All values below are estimates from a machine-learned model of what the named method would give, not calculations or measurements. Some random noise has been added.

As for the nearest-neighbour configuration of an extra carbon atom on the monolayer and one bismuth atom in place of a host Mo atom in MoTe2 monolayer, the neutral-pair binding energy (positive when the pair is more stable than its separate neutral parts) with ML-hybrid DFT (HSE06) comes out at 0.98 eV.
With ML-hybrid DFT (HSE06), the complex binding energy (isolated defects minus complex) for neutral defects for a vacancy of Ga next to interstitial N in zinc-blende GaP (F-43m) is 2.6 eV.
Turning to Al-site Re paired with Pt at an interstitial site in rhombohedral AlLaO₃, the ML-hybrid DFT (HSE06) binding energy (neutral defects, energy cost of separating the pair) amounts to 1.23 eV.
According to ML-hybrid DFT (HSE06), the binding energy E$_b$ (neutral defects, positive means attraction) for a Co–O defect pair (Co$_{i}$–O$_{i}$) in h-boron nitride equals 4.71 eV.
The ML-hybrid DFT (HSE06) value of the E_b (energy cost of separating the pair) for neutral pair from neutral constituents for Cu on Ce's site next to Mg on Ce's site in ceria (CeO2) (Fm-3m) is about 0.3 eV.
If you need the pairing energy (isolated neutral defects minus neutral pair, positive if bound) for a defect pair in MoTe2 monolayer with a single hydrogen adatom next to an added chlorine atom on top of the layer, ML-hybrid DFT (HSE06) gives about 2.01 eV.
Note that the ML-hybrid DFT (HSE06) E_b (neutral pair from neutral constituents, positive = bound) for O on C's site next to interstitial Au in 4H-SiC (P63mc) is 3.3 eV.
The value we adopt for the ML-hybrid DFT (HSE06) pair binding energy for neutral defects (positive if bound) of Se on O's site next to interstitial Ni in monoclinic ZrO2 (P21/c) is -0.91 eV.
Evaluating the binding energy Eb (energy released on pairing) for neutral pair from neutral constituents for the Ti_In-Scᵢ associate in bixbyite indium oxide (Ia3̄) with ML-hybrid DFT (HSE06) gives about -0.8 eV.
